Estimated by a model fitted to DFT

Pm-3m YPd3(100) on F-43m CdSe(100) was studied in ML-estimated r²SCAN+rVV10 (remark: this method failed a lab check: work of separation), where its work of separation (WoS) equals 1.68 J m⁻².
Within ML-estimated r²SCAN+rVV10, Fd-3m YRh2(100) on Fm-3m ScAs(100) is found to have a work of separation (WoS) of 2.57 J m⁻².
Within ML-estimated r²SCAN+rVV10, Zr(0001) on Ni2B(101) (CuAl2 structure) (remark: this method has passed no lab check, and failed one on pairs that react) is found to have an interfacial cleavage energy of 4.71 J m⁻².
LaZn(111)/HfW2(111) was studied in ML-estimated r²SCAN+rVV10, where its work of separation (WoS) equals 4.07 J m⁻².
Within ML-estimated r²SCAN+rVV10, LaPb3(100)/ZnV2O6(10-1) (remark: this method failed a lab check: work of separation) is found to have a work of separation (WoS) of 1.68 J m⁻².
Within ML-estimated r²SCAN+rVV10, P-3m1 CaZn2As2(0001) on I4/mmm Ba2ZrS4(001) is found to have a work of separation (WoS) of 0.72 J m⁻².
CuAl2(101)/ScSi(010) was studied in ML-estimated r²SCAN+rVV10, where its work of separation (WoS) equals 2.04 J m⁻².
Within ML-estimated r²SCAN+rVV10, CoSi2(110)/TiAl3(112) is found to have a work of separation (WoS) of 3.29 J m⁻².
Zr5Te4(110)/cubic La2O3(110) was studied in ML-estimated r²SCAN+rVV10 (remark: this method failed a lab check: work of separation), where its work of separation (WoS) equals 1.08 J m⁻².
Sr2Ru3O10(100)/NiGe(001) was studied in ML-estimated r²SCAN+rVV10, where its work of separation (WoS) equals 1.79 J m⁻².
LuIr2(100)/ThIr5(10-10) was studied in ML-estimated r²SCAN+rVV10, where its work of separation (WoS) equals 4.02 J m⁻².
Te(10-10)/MgS(100) was studied in ML-estimated r²SCAN+rVV10, where its work of separation (WoS) equals 0.3 J m⁻².
Within ML-estimated r²SCAN+rVV10, Mo(111)/Hf(0001) is found to have a work of separation (WoS) of 4.39 J m⁻².
Nb3B2(110)/Zr3Al3C5(0001) was studied in ML-estimated r²SCAN+rVV10, where its work of separation (WoS) equals 3.69 J m⁻².
Ag2O(110)/RuSb2(010) was studied in ML-estimated r²SCAN+rVV10, where its work of separation (WoS) equals 1.45 J m⁻².
I41/amd Sn(100) on Pmn21 AgCd2GaS4(100) was studied in ML-estimated r²SCAN+rVV10 (remark: this method failed a lab check: work of separation), where its work of separation (WoS) equals 0.65 J m⁻².